Rough figures, taken from calculations and perturbed at random

| Compound | Case | Method | Remark | Eb (energy released on pairing) for (Al_Hf–F_O) (q = +2) formed from Al_Hf (q = +1) + F_O (q = +1) [eV] |
|---|---|---|---|---|
| monoclinic HfO2 | hafnium-site aluminum adjacent to oxygen-site fluorine | approximate HSE | the host may rearrange around Al_Hf–F_O(+2); the host may rearrange around Al_Hf(+1) | -0.13 |